Machine-learning estimates, not calculations

| Formula | Symmetry | Case | Method | Result |
|---|---|---|---|---|
| alpha-Ge | - | Bi on Ge's site next to interstitial N | ML-HSE06 | binding energy (positive if they attract) (Bi_Ge(+1) + N_i(-1) → Bi_Ge–N_i(0)) 0.75 eV |
| monoclinic HfO2 | P21/c | Cd_Hf-Y_Hf complex | ML-estimated HSE06 | pair binding energy for a Fermi level at the host's own trapped hole's level 0.59 eV |
| bixbyite In2O3 | Ia-3 | As on the O site next to Ge replacing an In atom | surrogate HSE06 | charge-neutral pair binding energy 1.78 eV |
| 4H-SiC | - | single Ni interstitial adjacent to Pt at a site normally held by C | estimated HSE06 | binding energy for all-neutral constituents 1.15 eV |
| α-quartz SiO2 | P3221 | interstitial Cu next to interstitial Li | surrogate HSE06 | energy gain upon Cu_i(-1) + Li_i(+1) → Cu_i–Li_i(0) 1.95 eV |
| α-quartz GeO2 | - | nearest-neighbour configuration of Ti occupying one Ge site and a single Al atom replacing Ge | ML-predicted HSE06 | binding energy (attraction positive) for Al_Ge(+1) + Ti_Ge(0) → Al_Ge–Ti_Ge(+1) 0.34 eV |
| bulk hexagonal BN | - | N on the B sublattice and Ge occupying one B site side by side | ML-HSE06 | pair binding energy at total charge -1 1.02 eV |
| α-Al2O3 | - | Mg at a site normally held by Al in the first coordination shell of substitutional B on the Al site | estimated HSE06 | binding energy (attraction positive) for B_Al(+1) + Mg_Al(0) → B_Al–Mg_Al(+1) 0.82 eV |
| zinc-blende GaAs | - | first-neighbour pair formed by Fe occupying one Ga site and F occupying one As site | ML-predicted HSE06 | complex binding energy for total charge +1 1.27 eV |
| wurtzite ZnO | - | Na atom occupying a Zn site paired with Re substituting for Zn | ML-predicted HSE06 | binding energy, neutral complex from neutral partners 3.12 eV |
| wurtzite AlN | - | O on the N sublattice as a nearest neighbour of interstitial K | ML-estimated HSE06 | energy lowering upon pairing, O_N(-1) + K_i(+1) → O_N–K_i(0) 1.43 eV |
| zinc-blende InP | - | nearest-neighbor pair of the In vacancy and Li substituting for In | ML-HSE06 | binding energy (positive if they attract) (Li_In(-1) + v_In(0) → Li_In–v_In(-1)) 0.9 eV |
| hexagonal GaN | - | As substituting for Ga paired with the P_N substitutional defect at nearest-neighbour distance | surrogate HSE06 | binding energy associated with As_Ga(+2) + P_N(0) → As_Ga–P_N(+2) 0.43 eV |
| beta-Si3N4 | - | Hf on Si's site next to Sr on Si's site | ML-predicted HSE06 | binding energy evaluated at the conduction band's bottom -1.45 eV |
| Si2N2O | Cmc21 | single Zn atom replacing Si and substitutional In on the Si site side by side | estimated HSE06 | complex binding energy for total charge +1 0.61 eV |
| bulk 2H-MoS2 | - | complex of substitutional iron on the molybdenum sublattice and interstitial iron | surrogate HSE06 | pair binding energy for a Fermi level at the valence band's top 0.19 eV |
| C | Fd-3m | Ti on the C sublattice adjacent to interstitial H | ML-predicted HSE06 | complex binding energy for total charge -1 0.8 eV |
| β-Ga2O3 | - | extra N atom between lattice sites immediately neighbouring Mg substituting for Ga | ML-estimated HSE06 | complex binding energy, Mg_Ga(-1) + N_i(0) → Mg_Ga–N_i(-1) 0.2 eV |
| ceria (CeO2) | Fm-3m | Se atom occupying an O site beside a Cd_Ce substitution | ML-estimated HSE06 | neutral binding energy 2.66 eV |
| HfZrO4 | Pc | vacancy of Hf next to a vacancy of Hf, an ordered alloy | ML-HSE06 | Fermi-level-dependent binding energy at the conduction band's bottom -1.38 eV |
| SiGe, ordered as zinc blende (the real alloy is random) | - | nearest-neighbor pair of interstitial nitrogen and phosphorus on the silicon site | surrogate HSE06 | pair binding energy for a Fermi level at mid-gap 0.71 eV |
| zinc-blende ZnSe | - | first-neighbour pair formed by the As_Se substitutional defect and C occupying one Se site | ML-HSE06 | binding energy of the complex formed via As_Se(-1) + C_Se(-1) → As_Se–C_Se(-2) 0 eV |
| zinc-blende CdTe | - | complex of a Br atom occupying a Te site and a H_i interstitial | ML-HSE06 | complex binding energy with E_F at the valence band's top -0.04 eV |
| bixbyite Y2O3 | - | C on O's site next to P on Y's site | surrogate HSE06 | binding energy, neutral complex from neutral partners 4.08 eV |